ordered Ba<sub>1.75</sub>Sr<sub>0.25</sub>VBiO<sub>6</sub> in P-1 / ML-DFT-r2SCAN / distance to the next conduction band of its spin: 0.0 eV
Nb<sub>3</sub>Pt on Si(111) / ML-r²SCAN with HSE06 band edges (remark: this method failed a lab check) / hole barrier: 0.7 eV
Mg<sub>4</sub>PrO(BO<sub>3</sub>)<sub>3</sub> in Cm / ML-DFT-r2SCAN (remark: 4f levels left out) / predicted least direct gap slope with log volume: -5.8 eV
Ba<sub>2</sub>Pd<sub>2</sub>Ag in Immm / ML-DFT-r2SCAN / rms Fermi velocity: 5.5 ×10⁵ m/s
CaMg<sub>9</sub>Zn<sub>7</sub>Ga<sub>9</sub>Ag<sub>2</sub> in R3m / ML-DFT-r2SCAN / states at Fermi level: 0.28 per eV per atom
Ca2SnO4 in Fm-3c / ML-r²SCAN shifted to the HSE06 gap / refractive index at 589 nm: 1.9
Ca<sub>2</sub>Al<sub>5</sub>Cu<sub>4</sub>Sn<sub>5</sub> in I4/mcm / ML-DFT-r2SCAN / states at the Fermi level: 0.24 per eV per atom
Na<sub>3</sub>TaTe<sub>2</sub>Se<sub>2</sub> in Cmm2, at 300 K / ML-r²SCAN+rVV10 / lattice thermal conductivity: 0.5 W/(m K)